Estimates, from a fitted model

Columns: ML-estimated Debye temperature [K]; ML-estimated bulk modulus [gigapascals]; ML-estimated highest phonon frequency ω_max [meV]; ML-estimated rigidity [GPa]
AlCdCoV (space group F-43m): 361 130 43.1 60
Al3B4Ga: 632 130 98.6 78
PdZn5: 327 110 29.9 47.5
Ba0.85Ir3.8Pt0.2As12: 303 140 37.0 70
F10V: 200 9 119 5.8
O10RbSr2V3: 322 47 121 23.5
BaCu3Ir4O12: 374 210 83.0 66
Hf7O8Pb: 348 190 73.5 90